Surrogate-model predictions

Crystal & Functional & Remark & Work of separation [J/m²] \\
\hline
MoN(10-10) on a WN(10-12) substrate & ML-r²SCAN+rVV10 & - & 4.58 \\
P4/mmm FePd(001) on P63/mmc Cd(0001) & ML-r²SCAN+rVV10 & - & 2.32 \\
CoSi$_2$(111) on a NaScO$_2$(0001) substrate & ML-r²SCAN+rVV10 & this method failed a lab check: work of separation & 0.77 \\
Sr(0001) on a SrO(100) substrate & ML-r²SCAN+rVV10 & this method failed a lab check: work of separation & 0.52 \\
TaN(10-11) (P-6m2) on a Mg(0001) substrate & ML-r²SCAN+rVV10 & - & 2.58 \\
Au(111) on a Nb$_3$Ge(111) substrate & ML-r²SCAN+rVV10 & - & 3.37 \\
CaAg(010) on a RuB$_2$(001) substrate & ML-r²SCAN+rVV10 & - & 2.93 \\
Mg(0001) on an YPd$_3$(110) substrate & ML-r²SCAN+rVV10 & - & 2.95 \\
Pd$_{13}$Te$_3$(111) on a BaSi$_2$O$_5$(100) substrate & ML-r²SCAN+rVV10 & this method failed a lab check: work of separation & 0.89 \\
Fm-3m Pt(100) on I-42d AgGaSe2(101) & ML-r²SCAN+rVV10 & this method failed a lab check: work of separation & 2.19 \\
VIr$_3$(100) on a Ta$_3$N$_5$(110) substrate & ML-r²SCAN+rVV10 & this method failed a lab check: work of separation & 3.35 \\
R-3m PdCoO2(0001) on P-3m1 HfS2(0001) & ML-r²SCAN+rVV10 & this method failed a lab check: work of separation & 2.18 \\
Ir(110) on a CsPbF$_3$(110) substrate & ML-r²SCAN+rVV10 & this method failed a lab check: work of separation & 1.16 \\
Pd$_2$Si(0001) on a Tc(0001) substrate & ML-r²SCAN+rVV10 & - & 3.88 \\
Zr$_3$Al$_3$C$_5$(0001) on a Nb$_3$S$_4$(11-20) substrate & ML-r²SCAN+rVV10 & - & 1.58 \\
YbSi$_2$(10-11) on a Bi$_2$Te$_2$Se(0001) substrate & ML-r²SCAN+rVV10 & this method failed a lab check: work of separation & 0.57 \\
HoHg(110) on a SnO$_2$(110) substrate & ML-r²SCAN+rVV10 & this method failed a lab check: work of separation & 2.94 \\
SrSn$_2$As$_2$(0001) on a V$_6$Si$_5$(011) substrate & ML-r²SCAN+rVV10 & - & 1.29 \\
P-3m1 TiTe2(0001) on Cmcm NbB(010) & ML-r²SCAN+rVV10 & - & 2.13 \\
P63/mmc Pm(0001) on I4/mcm W5Si3(100) & ML-r²SCAN+rVV10 & - & 3.01 \\
Zn(0001) on a Sn(101) substrate & ML-r²SCAN+rVV10 & - & 0.94 \\
K(110) on ZrSi(111) (FeB structure) & ML-r²SCAN+rVV10 & this method has passed no lab check, and failed one on pairs that react & 0.93 \\
Cmcm BaPd(010) on I41md NbP(101) & ML-r²SCAN+rVV10 & - & 1.95 \\
R-3m CdCl2(0001) on R-3m RbErO2(10-14) & ML-r²SCAN+rVV10 & - & 0.35 \\